Machine-learning estimates, not calculations

## SiC (F-43m), Mg_C with a neighbouring V_C [+2], 3C
ML-estimated r2SCAN results
migration barrier: 5.16 eV

## alpha-Ge, complex of a vacant Ge site and a single Be interstitial at nearest-neighbour separation
ML-HSE06 results
pair binding energy for a Fermi level at the valence band's top: 1.82 eV